| compound | symmetry | system | theory | isotopically pure lattice thermal conductivity [W/(m K)] |
|---|---|---|---|---|
| ZnFeAl$_4$O$_8$ | F$\bar{4}$3m | absolute temperature 300 K | ML-r2SCAN+U | 20.8 |